ML-r²SCAN with HSE06 band edges gives C on P's site in CdP4 [P21/c] (remark: further charges may be stable) a (-/0) charge transition level above the VBM of 0.03 eV.

ML-HSE06 predicts that Al-site Bi in Al$_4$SnSe$_7$ [Pc] (remark: further charges may be stable) has a (-/0) charge transition level above the VBM of 2.26 eV.

ML-HSE06 predicts that Fe$_{\mathrm{Ga}}$ in Al$_{2}$GaSb$_{3}$ [Cc] (remark: further charges may be stable) has a (-/0) charge transition level above the VBM of 0.25 eV.

ML-r²SCAN with HSE06 band edges gives B$_{\mathrm{Si}}$ in BaSi$_{4}$O$_{9}$ [P-6c2] (remark: further charges may be stable) a (-/0) charge transition level above the VBM of 1.78 eV.